Machine-learning estimates, not calculations

| Crystal | Symmetry | System | Functional | Result |
|---|---|---|---|---|
| beta-Si3N4 | - | C–C complex (C_Si–C_i) | ML-predicted hybrid DFT (HSE06) | E_bind for (C_Si-C_i)⁻¹ from C_Si⁰ + C_i⁻¹ (energy cost of separating the pair) 2.98 eV |
| zinc-blende InP | F-43m | Ga on P's site next to Mg on In's site | ML-estimated hybrid DFT (HSE06) | E_bind for (Ga_P-Mg_In)⁻¹ from Ga_P⁰ + Mg_In⁻¹ (energy cost of separating the pair) 0.24 eV |
| alpha-quartz SiO2 | - | Zn–Cr complex (Zn_Si–Cr_i) | ML-predicted hybrid DFT (HSE06) | E_bind for EF at the VBM (energy cost of separating the pair) 1.91 eV |
| ordered Hf0.5Zr0.5O2 | Pc | Se–Ta complex (Se_O–Ta_Zr), an ordered alloy | estimated hybrid DFT (HSE06) | E_bind for (Se_O-Ta_Zr)⁺³ from Se_O⁺² + Ta_Zr⁺¹ (energy cost of separating the pair) -0.08 eV |
| cubic In2O3 | - | Al–Ca complex (Al_In–Ca_In) | surrogate hybrid DFT (HSE06) | E_bind for (Al_In-Ca_In)⁰ from Al_In⁰ + Ca_In⁰ (energy cost of separating the pair) 0.44 eV |
| zincblende Si0.5Ge0.5 | - | Ba–P complex (Ba_Ge–P_Ge), an ordered alloy | ML-predicted hybrid DFT (HSE06) | E_bind for neutral defects (energy cost of separating the pair) 1.19 eV |
| alpha-Al2O3 | R-3c | Li–Mn complex (Li_Al–Mn_Al) | estimated hybrid DFT (HSE06) | E_bind for neutral defects (energy cost of separating the pair) 2.55 eV |
| C | Fd-3m | Cl-vacancy complex (Cl_C–Vac_C) | ML-hybrid DFT (HSE06) | E_bind for (Cl_C-Vac_C)⁺¹ from Cl_C⁺² + Vac_C⁻¹ (energy cost of separating the pair) 9.03 eV |
| monoclinic HfO2 | P21/c | interstitial Co next to interstitial N | ML-hybrid DFT (HSE06) | E_bind for (Co_i-N_i)⁺² from Co_i⁺² + N_i⁰ (energy cost of separating the pair) 0.78 eV |
| 3C-SiC | - | B–F complex (B_C–F_C) | ML-predicted hybrid DFT (HSE06) | E_bind for neutral defects (energy cost of separating the pair) 2.52 eV |
| Si | - | Lu–F complex (Lu_Si–F_i) | ML-estimated hybrid DFT (HSE06) | E_bind for EF at midgap (energy cost of separating the pair) 1.23 eV |
| β-Ga2O3 | C2/m | B–Mg complex (B_Ga–Mg_Ga) | estimated hybrid DFT (HSE06) | E_bind for EF at the CBM (energy cost of separating the pair) 0.16 eV |
| indium gallium zinc oxide (InGaZnO4) | P2/m | Fe–Mg complex (Fe_In–Mg_Zn), an ordered alloy | ML-hybrid DFT (HSE06) | E_bind for EF at the CBM (energy cost of separating the pair) 0.02 eV |
| 2H-WS2 | - | La–Re complex (La_W–Re_W) | ML-estimated hybrid DFT (HSE06) | E_bind for (La_W-Re_W)⁰ from La_W⁻¹ + Re_W⁺¹ (energy cost of separating the pair) 0.64 eV |
| A-type La2O3 | - | F–Sr complex (F_O–Sr_La) | surrogate hybrid DFT (HSE06) | E_bind for (F_O-Sr_La)⁰ from F_O⁺¹ + Sr_La⁻¹ (energy cost of separating the pair) 0.27 eV |
| gallium nitride (GaN) | - | F–Sn complex (F_N–Sn_Ga) | ML-hybrid DFT (HSE06) | E_bind for (F_N-Sn_Ga)⁺³ from F_N⁺² + Sn_Ga⁺¹ (energy cost of separating the pair) -1.38 eV |